* trigonal Al2FeTi4O (No. 164): ML-r²SCAN shear modulus 79 GPa
* tetragonal Zn5CuYb (No. 123): ML-r²SCAN resistivity at 300 K 12.5 μΩ cm